Estimates for ideal, clean interfaces

I4/mcm CuAl2(101) on P21/c Ba2TiO4(001) by estimated r2SCAN+rVV10 (remark: this method failed a lab check: work of separation) -> work of separation per unit area 1 J m-2
Cu3Sn(100)/TaRu(110) by estimated r2SCAN+rVV10 -> work of separation per unit area 3.41 J m-2
Ce(001) on B-ended MgB2(0001) (aluminium diboride structure) by estimated r2SCAN+rVV10 (remark: this method has passed no lab check, and failed one on pairs that react) -> interface separation energy 5.12 J m-2
Au(110)/ScS(100) by estimated r2SCAN+rVV10 -> work of separation per unit area 1.77 J m-2
Fm-3m Th(110) on P2/c MgWO4(110) by estimated r2SCAN+rVV10 (remark: this method failed a lab check: work of separation) -> work of separation per unit area 2.83 J m-2
RhSi(111)/DyH2(111) by estimated r2SCAN+rVV10 -> work of separation per unit area 2.98 J m-2
AlB2-type YSi2(11-20)/Ca2GeO4(101) by estimated r2SCAN+rVV10 (remark: this method failed a lab check: work of separation) -> work of separation per unit area 1.16 J m-2
Ta2C(10-10)/NbSe2(0001) by estimated r2SCAN+rVV10 -> work of separation per unit area 2.54 J m-2